Values estimated by a neural network

| crystal | symmetry | theory | predicted band gap [eV] |
|---|---|---|---|
| orthorhombic MgIn₁₄Sn intermetallic | Amm2 | ML-DFT (r2SCAN) | 0.00 |